# Neural-network predictions for known or invented materials (not simulated directly)

ML-r²SCAN with hybrid band edges run on amorphous Zr0.7Ra0.3O1.7 on monolayer MoS2 (remark: a learned potential made the glass; this method failed a lab check) finished: E_c(Zr₀.₇Ra₀.₃O₁.₇) - E_c(MoS₂) = 2.9 eV
ML-r²SCAN with hybrid band edges run on GaN with an a-B₀.₅Ti₀.₅O₁.₅N₀.₁₇ overlayer (remark: a learned potential made the glass; this method failed a lab check) finished: E_c(B₀.₅Ti₀.₅O₁.₅N₀.₁₇) - E_c(GaN) = 1.2 eV
ML-r²SCAN with hybrid band edges, after melting in r²SCAN run on 4H-SiC with an a-GeS₂ overlayer (remark: this method failed a lab check) finished: E_c(GeS₂) - E_c(4H-SiC) = 0.9 eV
ML-r²SCAN with hybrid band edges run on 3C-SiC with an a-Si₀.₉Zn₀.₁O₁.₉ overlayer (remark: a learned potential made the glass; this method failed a lab check) finished: E_c(Si₀.₉Zn₀.₁O₁.₉) - E_c(3C-SiC) = 3.2 eV
ML-r²SCAN with hybrid band edges run on 4H-SiC with an a-Al₀.₇Nd₀.₃O₁.₅ overlayer (remark: a learned potential made the glass; this method failed a lab check; 4f levels left out) finished: E_c(Al₀.₇Nd₀.₃O₁.₅) - E_c(4H-SiC) = 0.9 eV
ML-r²SCAN with hybrid band edges run on amorphous Zr0.8Si0.2O2 on SiGe (remark: a learned potential made the glass; this method failed a lab check) finished: E_c(Zr₀.₈Si₀.₂O₂) - E_c(SiGe) = 1.8 eV
ML-r²SCAN with hybrid band edges run on InAs with an a-P₂Ti₂O₉ overlayer (remark: a learned potential made the glass; this method failed a lab check) finished: E_c(P₂Ti₂O₉) - E_c(InAs) = 2.6 eV
ML-r²SCAN with hybrid band edges run on SiGe₃ with an a-SrO overlayer (remark: a learned potential made the glass; this method failed a lab check) finished: E_c(SrO) - E_c(SiGe₃) = 1.3 eV
ML-r²SCAN with hybrid band edges run on 1L-WS₂ with an a-Ti₀.₉In₀.₁O₁.₁₉N₀.₅₁ overlayer (remark: a learned potential made the glass; this method failed a lab check) finished: E_c(Ti₀.₉In₀.₁O₁.₁₉N₀.₅₁) - E_c(WS₂) = 0.0 eV
ML-r²SCAN with hybrid band edges run on InAlAs₂ with an a-Ga₂Ti₂O₇ overlayer (remark: a learned potential made the glass; this method failed a lab check) finished: E_c(Ga₂Ti₂O₇) - E_c(InAlAs₂) = 0.7 eV
ML-r²SCAN with hybrid band edges run on 1L-MoS₂ with an a-Al₂Se₃ overlayer (remark: a learned potential made the glass; this method failed a lab check) finished: E_c(Al₂Se₃) - E_c(MoS₂) = 1.6 eV
ML-r²SCAN with hybrid band edges run on amorphous Si0.6Sn0.4O2 on 4H-SiC (remark: a learned potential made the glass; this method failed a lab check) finished: E_c(Si₀.₆Sn₀.₄O₂) - E_c(4H-SiC) = -0.1 eV